## non-crystalline 86.4HfO₂–13.6Lu₂O₃ (mol%)
ML-r2SCAN+rVV10 results
remark: a learned potential made the glass
Young's modulus: 143 GPa

## non-crystalline 81SiO₂–10.1Al₂O₃–8.9Ta₂O₅ (mol%)
ML-r²SCAN results
remark: a learned potential made the glass
formation energy: -2.93 eV/atom

## MgP₂ (space group #33)
ML-r2SCANh results
electronic permittivity: 6.56

## non-crystalline Zr₀.₄₄Hf₀.₃₄Al₀.₂₂O₀.₇₅₆N₀.₇₅₆
ML-r2SCAN+rVV10 results
remark: a learned potential made the glass
density: 6.79 g/cm³

## BaSr2PbF8 (space group I4/mmm)
ML-r²SCAN results
electron effective mass: 1.13 electron masses

## Cs2Sc2In2Se7 (space group P1)
ML-GW (G0W0 from r2SCAN) results
estimated band gap: 3.52 eV

## Y₂Sc₂TeSe₃ (space group #63)
ML-r2SCAN+rVV10 results
shear modulus: 39.0 GPa

## Ti3Pd5 on InAlAs2(110)
ML-r²SCAN results
interface energy: 0.36 J/m²